Machine-learning estimates for materials that may not exist (not first-principles results).

With ML-DFT (r2SCAN), we obtain for tetragonal aluminum titanium niobium oxide AlTiNbO6 in P42nm a formation energy of -3.1 eV atom⁻¹.
With ML-DFT (r2SCAN), we obtain for monoclinic magnesium palladium selenide MgPd2Se5 in C2/c a formation energy of -0.5 eV atom⁻¹.
Calculations on orthorhombic Mg2Pt5Zn5 intermetallic in Pmmm with ML-DFT (r2SCAN) yield a formation energy of -0.6 eV atom⁻¹.
With ML-DFT (r2SCAN), we obtain for V5O4Se in P63/mmc a formation energy of -1.9 eV atom⁻¹.